Crystal  Space group  Functional  Spin polarization ratio at the Fermi energy (absolute value) [%]
tetragonal Ru-Ir compound Ru$_{5}$Ir$_{4}$  I4/mmm, No. 139  ML-r2SCAN  5
tetragonal Mn-Fe-Co-Pt compound Mn$_{2}$Fe$_{3}$Co$_{4}$Pt$_{9}$  P4/mmm, No. 123  ML-r2SCAN  41